Properties predicted by machine learning for possibly hypothetical materials (not simulated directly):

ML-r2SCAN run on LuMn2As2 (I4/mmm), neutral As vacancy, As-rich finished: formation energy = 2.70 eV
ML-DD-RSH-CAM run on La2Te3O12 (Pbcn), interstitial H (H(i)) (remark: further charges may be stable) finished: transition level above valence band (+1/0) = 4.94 eV